Within ML-r²SCAN, Ba₃In₂Ge₄ (C2/m, no. 12) is found to have a Debye temperature of 229 K.
DyFeO₃ (P1̄, no. 2) was studied in ML-r²SCAN, where its mean longitudinal polar phonon equals 64.3 meV.
Within ML-r2SCAN+rVV10, Cd(0001) covered by Pa(101) is found to have a shortest distance across of 3.17 Å.
Within ML-r²SCAN, TaTi₃Cd₃GeRh₈ (C2/c, no. 15) is found to have an elastic constant (C33) of 261 GPa.
MnCrMo₆W₄Au₆ (C2, no. 5) was studied in ML-r²SCAN, where its cohesive energy equals 5.10 eV/atom.
MoCo₂Ru (P4/mmm, no. 123) was studied in ML-r²SCAN, where its interband ε2 (0.5 eV) equals 68.
Within ML-r²SCAN, Cu₃In₂Ir (P4/mmm, no. 123) is found to have an absorption of a small sphere in water (400 to 700 nm) of 17.6 μm²/μm³.
The (101) surface of CaLaBiFeO6 (Pc) was studied in ML-r²SCAN, where its tensile surface stress averaged over directions equals 0.70 N/m.
Within ML-r2SCAN with HSE06 band edges, F on O's site in AlPO4 (P3121) (in the growth that favours it most) (remark: further charges may be stable) is found to have a formation energy with Fermi level at valence band top (charge -1) of 6.84 eV.
K₂MnCl₆ (R3̄m, no. 166) was studied in ML-HSE, where its refractive index equals 1.87.
Within ML-r2SCAN+rVV10, K₂MgCl₄ (P4/mmm, no. 123) is found to have a hydrostatic bulk modulus of 22 GPa.
Within ML-r²SCAN, Cu₆AlP (P6̄m2, no. 187) is found to have a states at the Fermi level of 0.264 per eV per atom.